Ag$_{2}$BaGeS$_{4}$ (100) (I$\bar{4}$2m)/TbVO$_{4}$ (110) (I4$_{1}$/amd) interface by ML-r²SCAN+rVV10 with HSE06 band edges (remark: 4f levels left out) -> band offset VBM(Ag$_{2}$BaGeS$_{4}$) − VBM(TbVO$_{4}$) 3.44 eV